Formula & Symmetry & Case & Functional & Remark & Result \\
\hline
amorphous Nb51Ge31Si18 oxide & - & - & ML-r²SCAN+rVV10 & a learned potential made the glass & mass density 3.65 g/cm³ \\
BaZrN2 & P4/nmm & C on N's site & ML-HSE06 hybrid DFT & further charges may be stable & ε(+/0) − E$_{v}$ 0.43 eV \\
Ir$_{3}$Hf–amorphous HfO$_{2}$ interface & - & - & ML-r2SCAN meta-GGA & a learned potential made the glass; this method failed a lab check & effective work function 4.30 eV \\
ScNi3Ge2 & C2/m & (11-3) surface & an ML model of the study of adsorption in HSE06+D4 (starting from r²SCAN's structures) & - & HSE06+D4 adsorption energy of oxygen -0.91 eV \\
orthorhombic Sc$_{2}$MnGa$_{2}$FeP$_{2}$ & Pnma, no. 62 & - & ML-r2SCAN meta-GGA & - & G 66 GPa \\
hexagonal PdO$_{2}$ & P6$_{3}$mc, no. 186 & at 300 kelvin & ML-r²SCAN+rVV10 & - & κ$_{L}$ (isotopically pure) 153 W/m·K \\
monoclinic Sr$_{2}$CoNpO$_{6}$ & P2$_{1}$/c, no. 14 & - & ML-r²SCAN+U & - & G 50 GPa \\
Cu$_{3}$Ni$_{2}$ metallic glass & - & - & ML-r2SCAN meta-GGA & a learned potential made the glass; the modulus is about 15% above a fully relaxed glass's & Young's modulus 100 GPa \\